Surrogate-model predictions

## cubic Ag2MoO4 (110) deposited on tetragonal Ga2AsP (100) [zincblende (110)]
ML-predicted r2SCAN+rVV10 results
interfacial work of separation: 1.2 J m-2

## hexagonal Zr (0001) deposited on cubic NaCl (100)
ML-predicted r2SCAN+rVV10 results
remark: this method failed a lab check: work of separation
interfacial work of separation: 0.5 J m-2